A fitted model's guesses for known or invented materials

Task: estimate the ML-r²SCAN + SOC result for orthorhombic Cs2GaSn2 (space group Pnma, #62).
Answer: conduction spin splitting coefficient α 0.0000 eV Å

Q: What does ML-DFT (r2SCAN) give for PrCo4Nb (space group P6/mmm) (remark: 4f moments left out)?
A: The largest atomic moment is 1.72 μB.

Q: What does ML-DFT (r2SCAN) give for rhombohedral La5YSc5Si7S (space group R-3m, #166)?
A: The absorption of a small sphere in water (700 to 1350 nm) is 5.07 μm²/μm³.

Q: What does ML-DFT (r2SCAN) give for Fr3LiF4 (space group C2/m)?
A: The electron density of states mass is 0.44 m_e.

Task: estimate the ML-DFT (r2SCAN) result for orthorhombic Ti3InAl (space group Cmcm, #63).
Answer: longitudinal sound speed 5.89 km/s

Q: What does ML-r²SCAN+rVV10 shifted to the HSE06 gap give for Li3TaSeTe3 (space group R3m)?
A: The refractive index at 589 nm is 2.50.

Task: estimate the ML-r²SCAN shifted to the HSE06 gap result for orthorhombic Ca6Ti2GeO12 (space group Pnn2, #34).
Answer: refractive index at 589 nm 2.00

Task: estimate the ML-DFT (r2SCAN) result for tetragonal VZr8 (space group I4/mmm, #139).
Answer: Debye temperature 256 K

Task: estimate the ML-r²SCAN + SOC result for monoclinic KP4N7 (space group C2/c, #15).
Answer: valence spin splitting coefficient α 0.0000 eV Å

Task: estimate the ML-HSE06 + SOC result for GaSb/In0.0625Al0.9375As on AlSb(001).
Answer: estimated first layer's gap 0.472 eV

Task: estimate the ML-r²SCAN and r²SCAN+rVV10 result for trigonal AgInP2Se6 (space group P-31c, #163).
Answer: reflectance below the gap 0.227

Task: estimate the ML-DFT (r2SCAN) result for hexagonal Ce3CuSiS7 (space group P63, #173).
Answer: hole polaron binding 108 meV

Task: estimate the ML-DFT (r2SCAN) result for orthorhombic Sr3CaMnSi2Te2F14 (space group Pnma, #62).
Answer: log moment slope with log volume 0.02

Q: What does ML-DFT (r2SCAN) give for K6Si10O23 (space group Amm2)?
A: The magnetic moment is 0.000 μB per atom.

Q: What does ML-DFT (r2SCAN) give for monoclinic GaIrSe3 (space group C2/m, #12)?
A: The Curie Weiss temperature is 29 K.

Task: estimate the ML-DFT (r2SCAN) result for W3O5 (space group Pnma).
Answer: formation energy with spin-orbit coupling -1.82 eV/atom